Estimates, from a fitted model

Columns: ML-estimated tensile modulus [GPa]; ML-estimated average atomic volume [Å³ per atom]
Ti₃Si₀.₄Ge₀.₆C₂ (P6₃/mmc): 318 12.15
BPbI₄Cl: 13.5 36.4